Predictions of a model fitted to DFT for real and hypothetical materials.

At the ML-HSE06+SOC level, the InxGa1−xAs (x = 0.4375)/Hg0.625Zn0.375S0.1875Se0.625Te0.1875 interface, coherently strained to (001)-oriented InP (remark: this method failed a lab check) shows a valence-band edge of In0.4375Ga0.5625As above that of Hg0.625Zn0.375S0.1875Se0.625Te0.1875 of 0.18 eV.